Estimates for ideal, clean interfaces

{"compound": "Pmn21 Ag3AsS4(110) on I4/mcm BaTe2(112)", "method": "estimated r2SCAN+rVV10", "work of separation [J m-2]": 0.6}